According to ML-r2SCAN+U, the barium gold oxide Ba$_{4}$Au$_{2}$O$_{7}$ (P2$_{1}$/c, No. 14) has an effective mass of electrons of 2.22 m_e. According to ML-r2SCAN, Na$_{8}$Tl$_{8}$SeS$_{7}$ (P2$_{1}$/m, No. 11) has an effective mass of electrons of 0.44 m_e. At the ML-r2SCAN level, the cesium copper thorium sulfide Cs$_{2}$Cu$_{2}$ThS$_{4}$ (P2$_{1}$, No. 4) (300 K) shows a monoisotopic lattice thermal conductivity of 0.85 W/mK. According to an ML model of the study of adsorption in HSE06 (starting from r2SCAN's structures), the Ga6Mn6Y(10-11) surface (P6/mmm) has an E$_{ad}$ of O using HSE06 of -1.07 eV. At the ML-r2SCAN on a learned potential's paths level, Y migration by the vacancy mechanism in YSe (P63/mmc) (path: the easiest) shows a migration energy of 1.63 eV. According to ML-r2SCAN+rVV10, LiInGeSe$_{4}$ (P222$_{1}$, No. 17) has a predicted E$_{g}$ of 1.99 eV. According to ML-r2SCAN, the BaGe(PO$_{4}$)$_{2}$ (11$\bar{2}$) surface (C2/m, No. 12) has a VBM depth below vacuum of 7.62 eV. According to ML-r2SCAN+rVV10 with HSE06 band edges, a cubic lead sulfide (110)/tetragonal digallium pentatelluride (121) stack, lattice match 2 has an E$_{v}$(PbS) - E$_{v}$(Ga$_{2}$Te$_{5}$) of 0.36 eV. According to ML-r2SCAN, Y$_{6}$Ta$_{3}$Zn$_{6}$BiP$_{15}$N (P$\bar{1}$, No. 2) has a formation energy per atom of -0.90 eV per atom. At the ML-r2SCAN level, the (0001) facet of scandium platinum germanide Sc$_{2}$PtGe$_{3}$ (R$\bar{3}$m, No. 166) shows a surface formation energy of 0.93 J m⁻². At the ML-r2SCAN level, Ca$_{3}$N$_{2}$ (calcium nitride) (P6$_{3}$/mmc, No. 194) (300 K) shows a monoisotopic lattice thermal conductivity of 4.9 W/mK. According to ML-r2SCAN, NaReSiO$_{6}$ (C2/c, No. 15) has a formation energy per atom of -2.22 eV per atom. According to ML-r2SCAN, a neutral Os vacancy in OsAl (Pm-3m) (Os-rich) has a defect formation energy of 0.97 eV. According to ML-r2SCAN, the (001) facet of Rh-Al compound Rh$_{3}$Al$_{5}$ (C2/m, No. 12) has a surface formation energy of 1.58 J m⁻². According to ML-r2SCAN, non-crystalline SnO$_{2}$-SiO$_{2}$-GeO$_{2}$ (22 mol% SiO$_{2}$ and 20 mol% GeO$_{2}$, balance SnO$_{2}$) (remark: a learned potential made the glass) has a DC dielectric constant of 10.5. According to ML-RPBE, the (0001) facet of Ni-Zn compound Ni$_{3}$Zn$_{4}$ (R3, No. 146) has a nitrogen adsorption energy calculated with the RPBE functional of 0.58 eV.